KLaNaO5Ta (space group P4/nmm), lanthanum monovacancy (VLa); ML-r2SCAN with HSE06 band edges (remark: further charges may be stable); trap level Et − Ev (0/+1) 1.0 eV
GeO8Ti3 (space group C222), fluorine-on-oxygen substitution (FO); ML-HSE (remark: further charges may be stable); trap level Et − Ev (0/+1) 3.8 eV
As2BCsRb2 (space group C2/c), rubidium monovacancy (VRb); ML-r2SCAN+rVV10 with HSE06 band edges (remark: further charges may be stable); trap level Et − Ev (0/+1) 0.0 eV
yttrium gallium sulfide (Y9Ga5S21) (space group R3), antisite sulfur on the yttrium sublattice (SY); ML-HSE (remark: further charges may be stable); trap level Et − Ev (0/+1) 0.9 eV
zinc oxide (ZnO) (space group Fm-3m), oxygen monovacancy (VO); ML-r2SCAN with HSE06 band edges (remark: further charges may be stable); trap level Et − Ev (0/+1) 2.2 eV
HfSe2 (space group P-3m1), Nb on Hf's site; ML-r2SCAN+rVV10 with HSE06 band edges (remark: further charges may be stable); trap level Et − Ev (0/+1) 0.5 eV
ordered Ba0.8Sr0.2O (space group I4/m), lanthanum-on-strontium substitution (LaSr); ML-r2SCAN with HSE06 band edges (remark: further charges may be stable); trap level Et − Ev (0/+1) 3.5 eV
CsOH·3H2O (space group P21/c), barium-on-cesium substitution (BaCs); ML-r2SCAN+rVV10 with HSE06 band edges (remark: further charges may be stable); trap level Et − Ev (0/+1) 6.3 eV
C3N3RbRu (space group Fm-3m), interstitial sulfur atom (S(i)); ML-r²SCAN (remark: further charges may be stable); trap level Et − Ev (0/+1) 0.8 eV
Al2B2CaO7 (space group R-3c), lanthanum-on-calcium substitution (LaCa); ML-HSE (remark: further charges may be stable); trap level Et − Ev (0/+1) 5.9 eV
AgAlGe2O6 (space group C2/c), silicon-on-aluminum substitution (SiAl); ML-r2SCAN with HSE06 band edges (remark: further charges may be stable); trap level Et − Ev (0/+1) 3.1 eV
Li2GeS3 (space group Cmc21), F on S's site; ML-HSE (remark: further charges may be stable); trap level Et − Ev (0/+1) 1.9 eV
GeS2 (space group P42/nmc), tellurium-on-germanium substitution (TeGe); ML-r2SCAN+rVV10 with HSE06 band edges (remark: further charges may be stable); trap level Et − Ev (0/+1) 0.9 eV
CuGeLa3S7 (space group P63), hafnium-on-lanthanum substitution (HfLa); ML-DD-RSH-CAM (remark: further charges may be stable); trap level Et − Ev (0/+1) 2.5 eV
lithium tantalum oxide (Li3TaO4) (space group I-43m), vanadium-on-lithium substitution; ML-r2SCAN with HSE06 band edges (remark: further charges may be stable); trap level Et − Ev (0/+1) 4.7 eV
SrGd9Si19P2N33 (space group P-1), interstitial Si; ML-r2SCAN with HSE06 band edges (remark: further charges may be stable); trap level Et − Ev (0/+1) 2.3 eV